{"formula": "Hf5Ir", "sg": "Cmmm", "xc": "ML-DFT-r2SCAN", "ε2 at 1.25 eV excluding the intraband (Drude) term": 31.8}
{"formula": "BaAgZnBi₂", "sg": "I4̄m2", "xc": "ML-r2SCAN+rVV10", "ε2 at 1.25 eV excluding the intraband (Drude) term": 13.8}
{"formula": "AlV₂Sn₄Pd", "sg": "Fm3̄m", "xc": "ML-DFT-r2SCAN", "ε2 at 1.25 eV excluding the intraband (Drude) term": 33.4}
{"formula": "Ti₂GaAu₂Se₅", "sg": "I4̄m2", "xc": "ML-DFT-r2SCAN", "ε2 at 1.25 eV excluding the intraband (Drude) term": 7.6}
{"formula": "In₂SnSbS₄", "sg": "P2/m", "xc": "ML-r2SCAN+rVV10", "ε2 at 1.25 eV excluding the intraband (Drude) term": 15.9}
{"formula": "ZrBi", "sg": "Pnma", "xc": "ML-DFT-r2SCAN", "ε2 at 1.25 eV excluding the intraband (Drude) term": 24.2}
{"formula": "YPd₂Ag₃", "sg": "P6/mmm", "xc": "ML-DFT-r2SCAN", "ε2 at 1.25 eV excluding the intraband (Drude) term": 20.7}
{"formula": "Sc₄WRu₅", "sg": "P4/m", "xc": "ML-DFT-r2SCAN", "ε2 at 1.25 eV excluding the intraband (Drude) term": 17.2}
{"formula": "AlFe₂Rh", "sg": "P4/mmm", "xc": "ML-DFT-r2SCAN", "ε2 at 1.25 eV excluding the intraband (Drude) term": 34.5}
{"formula": "Y2ScTbC", "sg": "P4/mmm", "xc": "ML-DFT-r2SCAN", "ε2 at 1.25 eV excluding the intraband (Drude) term": 16.0}
{"formula": "LaGaGe", "sg": "I4₁md", "xc": "ML-DFT-r2SCAN", "ε2 at 1.25 eV excluding the intraband (Drude) term": 27.8}
{"formula": "CrSn₁₂Ir₆RuRh₇", "sg": "C2/m", "xc": "ML-DFT-r2SCAN", "ε2 at 1.25 eV excluding the intraband (Drude) term": 27.5}